Hf (0001) on Sr-terminated SrHfO3 (010) by ML-r2SCAN+rVV10 with HSE06 band edges -> electron barrier 1.21 eV